Estimates for ideal, clean interfaces

| compound | method | remark | result |
|---|---|---|---|
| film of CuPd(110) on Mo-terminated Mo3Si(001) | surrogate r2SCAN+rVV10 | this method has passed no lab check, and failed one on pairs that react | work of separation (WoS) 3.68 J/m2 |
| Pb(111) on CaZrO3(001) (orthorhombic perovskite structure) | surrogate r2SCAN+rVV10 | this method failed a lab check: a work of adhesion's change between two substrates | work of separation (WoS) 0.53 J/m2 |
| Pm-3m TbHg(100) on Fd-3m Ti2C(100) | surrogate r2SCAN+rVV10 | - | work of interfacial separation 2.5 J/m2 |
| trigonal Ti2O(10-10)/cubic TiC(100) | surrogate r2SCAN+rVV10 | - | work of interfacial separation 4.39 J/m2 |
| I4/mmm Pt2Si(101) on R-3m RbSmO2(10-14) | surrogate r2SCAN+rVV10 | this method failed a lab check: work of separation | work of interfacial separation 1.13 J/m2 |
| orthorhombic Ti3B4(001)/cubic PdGa(100) | surrogate r2SCAN+rVV10 | - | work of interfacial separation 3.02 J/m2 |
| Fm-3m ErAs(100) on Fm-3m LaSb(100) | surrogate r2SCAN+rVV10 | - | work of interfacial separation 0.88 J/m2 |
| P63/mmc Nb2GaC(0001) on Fd-3m YIr2(110) | surrogate r2SCAN+rVV10 | - | work of interfacial separation 5.3 J/m2 |